Estimates, from a fitted model

# ML-estimated average atomic volume [Å³]; ML-estimated energy of formation [eV/atom]; ML-estimated melting point [K]; ML-estimated microhardness [GPa]
LaO12 is 15.23 -0.55 515 2.07
CeV5 is 17.18 0.04 1391 2.94
Hf2TiNbRuO10 is 11.61 -3.0 1907 10.4
Cs2FeHgC6N6 is 19.94 -0.04 719 1.97
IrTe3F11 is 15.69 -1.8 609 2.69
LuMn2Au3 (#191) is 18.01 -0.47 1612 3.18
Na3TeH10SBr2O2 is 15.34 -0.8 512 0.78
Na5ZnSe12 is 26.0 -0.63 707 1.30